ML-DFT-r2SCAN gives a-Co₂₂Fe₅₆Nb₁₃P₉ (remark: a learned potential made the glass) a per-atom formation energy of -0.02 eV atom⁻¹.
an ML model of a learned potential gives melt-quenched amorphous Ga₂₅Ge₉Se₃₈Te₂₈ a density (d) of 4.84 g cm⁻³.
ML-r2SCAN+rVV10 gives AgNa₂As in Cmcm, no. 63 (remark: without LO-TO splitting) a highest Γ-point phonon frequency of 246 cm-1.
ML-DFT-HSE06 predicts that a (104̄)-oriented surface of distrontium diborate in P2₁/c, no. 14 (from the bulk band edges) has an E_vac − E_VBM of 6.43 eV.